# Surrogate-model predictions for possibly hypothetical materials (not simulated directly)

Crystal & Symmetry & System & Method & Remark & Ionisation energy [eV] \\
\hline
cadmium sulfate (CdSO₄) & Cmcm, No. 63 & (1 1 0) facet, from the bulk band edges & ML-r²SCAN+U & - & 8.78 \\
monoclinic ZnHg$_3$N$_2$F$_8$ & P2/m, #10 & (201) surface plane, from the bulk band edges & ML-DFT (r2SCAN) & - & 7.65 \\
stannite Cu$_2$CdGeTe$_4$ & - & (001) surface plane, from the bulk band edges & ML-r²SCAN+rVV10 & - & 4.65 \\
rhombohedral Sr$_4$ZrO$_6$ & R$\bar{3}$c, #167 & (11$\bar{2}$0) surface plane, from the bulk band edges & ML-hybrid DFT (HSE06) & - & 4.81 \\
monoclinic GaAs$_2$ & C2/c, #15 & (11$\bar{1}$) surface plane, from the bulk band edges & ML-hybrid DFT (HSE06) & - & 5.08 \\
MnWO4 & C2/m & (110) surface, from the bulk band edges & ML-hybrid DFT (HSE06) & - & 6.36 \\
Rb3InSb2 & Ibam & (001) surface, from the bulk band edges & ML-hybrid DFT (HSE06) & - & 2.56 \\
CoMn5O12 & C2/m & (311) surface, from the bulk band edges & ML-r²SCAN+U & - & 7.54 \\
monoclinic Cu$_2$WS$_7$ & P2$_1$, #4 & (100) surface plane, from the bulk band edges & ML-DFT (r2SCAN) & - & 5.49 \\
TmAlO3 & Pnma & (001) surface, from the bulk band edges & ML-r²SCAN+U & 4f levels left out & 6.71 \\
tetragonal Be$_4$SiAs$_2$Se$_3$ & I$\bar{4}$m2, #119 & (001) surface plane, from the bulk band edges & ML-r²SCAN+rVV10 & - & 5.28 \\
rhombohedral CoZrF$_6$ & R$\bar{3}$, #148 & (02$\bar{2}$1) surface plane, from the bulk band edges & ML-r²SCAN+U & - & 8.19 \\